Compound & Symmetry & System & Theory & Remark & Result \\
\hline
MnInGaO4 & Imma & - & ML-r2SCAN+U & without LO-TO splitting & highest phonon wavenumber at q = 0 (without LO–TO splitting) 648 1/cm \\
Ga$_7$Al$_7$BiAs$_{13}$ & R3, No. 146 & - & ML-r²SCAN & - & isotope-pure κ$_{ph}$ at T = 300 K, averaged over directions (BTE, r2SCAN) 22 W m⁻¹ K⁻¹ \\
a-La$_{15}$S$_{39}$Se$_{46}$ & - & - & ML-r2SCAN with HSE06's shift & a learned potential made the glass; this method failed a lab check & predicted Tauc band gap 1.7 eV \\
a-As$_{42}$Sb$_{35}$Se$_{23}$ & - & - & ML-r2SCAN+rVV10 & a learned potential made the glass & E 27 GPa \\
bilayer TaNiTe3 & - & - & ML-r2SCAN+rVV10 & this method failed a lab check & work of separation 0.35 J m⁻² \\
amorphous Ta60B20W20 & - & - & ML-r²SCAN & a learned potential made the glass & energy of formation from the elements 0.0 eV per atom \\
BaSrCaCdGeP$_4$ & Cmc2$_1$, No. 36 & 300 K & ML-r2SCAN+rVV10 & - & κ$_L$ (isotopically pure) 2.4 W m⁻¹ K⁻¹ \\
Ni(111) on BaSO4(001) (baryte structure) & - & - & ML-r2SCAN+rVV10 & this method failed a lab check & work of separation 0.6 J m⁻² \\